Machine-learning estimates, not calculations

Formula, System, Theory, Remark, Transition level for +2/0 relative to the VBM [eV]
c-Si, F_i-Li_i pair, ML-HSE06, shallow levels aren't counted, 0.29